Machine-learning estimates, not calculations

anatase TiO2 [I41/amd], Se at a site normally held by O directly beside one Zn atom in place of a host Ti atom
functional: estimated HSE06
binding energy (positive if they attract) (Se_O(+6) + Zn_Ti(-2) → Se_O–Zn_Ti(+4)): 2.43 eV

silicon, C at an interstitial site directly beside a single O atom replacing Si
functional: surrogate HSE06
energy released by the reaction O_Si(+1) + C_i(0) → O_Si–C_i(+1): 2.76 eV

diamond-cubic Ge, Cl_Ge-Sb_Ge complex
functional: surrogate HSE06
defect-pair binding energy for Cl_Ge(0) + Sb_Ge(+1) → Cl_Ge–Sb_Ge(+1): 0.88 eV

monoclinic ZrO2, K on Zr's site next to W on Zr's site
functional: surrogate HSE06
reaction energy gain for K_Zr(0) + W_Zr(+2) → K_Zr–W_Zr(+2): 0.4 eV

theta-Al2O3, silicon replacing an aluminum atom next to substitutional strontium on the aluminum sublattice
functional: estimated HSE06
binding energy (positive if they attract) (Si_Al(+1) + Sr_Al(-1) → Si_Al–Sr_Al(0)): 0.72 eV

HfZrO4 [Pc], F in place of one O atom paired with a Na atom occupying a Zr site, an ordered alloy
functional: ML-estimated HSE06
energy released by the reaction F_O(+1) + Na_Zr(-3) → F_O–Na_Zr(-2): 1.12 eV

rutile SnO2, Be on the Sn site paired with Ta in place of one Sn atom
functional: ML-HSE06
binding energy (Fermi level at mid-gap): 1.29 eV

rhombohedral LaAlO3 [R-3c], Ta on Al's site next to W on La's site
functional: surrogate HSE06
energy lowering upon pairing, Ta_Al(0) + W_La(-2) → Ta_Al–W_La(-2): 1.38 eV

alpha-quartz SiO2, Ge-on-Si substitution next to the Cr interstitial
functional: ML-predicted HSE06
binding energy for E_F pinned at the conduction band's bottom: 1.02 eV

CuAu-I ordered InGaAs2 [P-4m2], Ge on In's site next to S on As's site, an ordered alloy
functional: ML-predicted HSE06
fixed-charge binding energy for Ge_In(+1) + S_As(+1) → Ge_In–S_As(+2): -0.56 eV

wurtzite GaN, nearest-neighbor pair of a V_N vacancy and Y in place of one Ga atom
functional: ML-predicted HSE06
pair binding energy (Y_Ga(0) + v_N(+1) → Y_Ga–v_N(+1)): 0.46 eV

zinc-blende InP [F-43m], nearest-neighbour configuration of Re substituting for In and Sc substituting for In
functional: estimated HSE06
binding energy of the neutral pair: 0.04 eV